Surrogate-model predictions

Q: What does ML-estimated r2SCAN+rVV10 give for Mn5Si3-type Ti5Si3 (10-11) on a MAX-phase V2GaC (0001) substrate?
A: The ideal work of separation is 4.38 J/m².

Q: What does ML-estimated r2SCAN+rVV10 give for W2C (101) covered by Sn (100) (remark: this method has passed no lab check, and failed one on pairs that react)?
A: The ideal work of separation is 2.47 J/m².

Task: estimate the ML-estimated r2SCAN+rVV10 result for body-centered cubic K (110) on an orthorhombic CoAsS (010) substrate (remark: this method failed a lab check: work of separation).
Answer: ideal work of separation 0.98 J/m²

Task: estimate the ML-estimated r2SCAN+rVV10 result for Ia-3 Gd2O3(110) on Pnna GeAsSe(001).
Answer: ideal work of separation 0.6 J/m²

Task: estimate the ML-estimated r2SCAN+rVV10 result for orthorhombic Fe3C (010) on a trigonal Ti6O (0001) substrate.
Answer: ideal work of separation 4.71 J/m²

Task: estimate the ML-estimated r2SCAN+rVV10 result for full-Heusler Co2FeSi (111) on a cubic Rb2PtCl6 (110) substrate (remark: this method failed a lab check: work of separation).
Answer: ideal work of separation 1.08 J/m²

Q: What does ML-estimated r2SCAN+rVV10 give for body-centered cubic V (111) on a cubic Mg2Sn (111) substrate (remark: this method failed a lab check: work of separation)?
A: The ideal work of separation is 2.18 J/m².

Task: estimate the ML-estimated r2SCAN+rVV10 result for NaCl-type TbAs (100) on a tetragonal BaMoO4 (001) substrate (remark: this method failed a lab check: work of separation).
Answer: ideal work of separation 0.94 J/m²

Q: What does ML-estimated r2SCAN+rVV10 give for rhombohedral Bi3Se4 (0001) on a rhombohedral NiS (11-20) substrate?
A: The ideal work of separation is 0.5 J/m².

Task: estimate the ML-estimated r2SCAN+rVV10 result for Fd-3m LuRh2(110) on Fm-3m Cs2PtCl6(110) (remark: this method failed a lab check: work of separation).
Answer: ideal work of separation 1.78 J/m²

Q: What does ML-estimated r2SCAN+rVV10 give for face-centered cubic Rh (100) on a D0a Cu3Al (021) substrate?
A: The ideal work of separation is 4.49 J/m².

Task: estimate the ML-estimated r2SCAN+rVV10 result for face-centered cubic Rh (111) on a cubic Xe (111) substrate (remark: this method failed a lab check: work of separation).
Answer: ideal work of separation 0.26 J/m²

Task: estimate the ML-estimated r2SCAN+rVV10 result for tetragonal Hf2Si (211) on an orthorhombic CrB (010) substrate.
Answer: ideal work of separation 4.81 J/m²

Task: estimate the ML-estimated r2SCAN+rVV10 result for cubic KBr (100) on a cubic AgCl (110) substrate.
Answer: ideal work of separation 0.4 J/m²

Q: What does ML-estimated r2SCAN+rVV10 give for B1 LiF (100) on a monoclinic BiVO4 (010) substrate?
A: The ideal work of separation is 0.34 J/m².

Task: estimate the ML-estimated r2SCAN+rVV10 result for tetragonal Cu2ZnGeSe4 (101) on a rhombohedral SrCN2 (11-20) substrate.
Answer: ideal work of separation 1.23 J/m²

Task: estimate the ML-estimated r2SCAN+rVV10 result for face-centered cubic Al (100) on a rhombohedral RbSmS2 (10-11) substrate (remark: this method failed a lab check: work of separation).
Answer: ideal work of separation 0.6 J/m²

Q: What does ML-estimated r2SCAN+rVV10 give for 3C-Ag (100) on a monoclinic In6S7 (001) substrate (remark: this method failed a lab check: work of separation)?
A: The ideal work of separation is 0.95 J/m².

Q: What does ML-estimated r2SCAN+rVV10 give for Im-3m Li(100) on Fm-3m Au(110)?
A: The ideal work of separation is 2.94 J/m².

Q: What does ML-estimated r2SCAN+rVV10 give for hexagonal GaS (0001) on a monoclinic Cu2GeS3 (010) substrate?
A: The ideal work of separation is 0.21 J/m².

Q: What does ML-estimated r2SCAN+rVV10 give for Cu3Au-type HfIr3 (110) on a hexagonal PrBr3 (10-11) substrate (remark: this method failed a lab check: work of separation)?
A: The ideal work of separation is 1.16 J/m².

Task: estimate the ML-estimated r2SCAN+rVV10 result for tetragonal CuAu (001) on a L12 TmIn3 (100) substrate.
Answer: ideal work of separation 2.85 J/m²

Task: estimate the ML-estimated r2SCAN+rVV10 result for P-6m2 WN(10-12) on F-43m ErNiSb(110) (remark: this method failed a lab check: work of separation).
Answer: ideal work of separation 3.17 J/m²

Task: estimate the ML-estimated r2SCAN+rVV10 result for hexagonal LiO (11-20) on a cubic CuI (110) substrate.
Answer: ideal work of separation 0.53 J/m²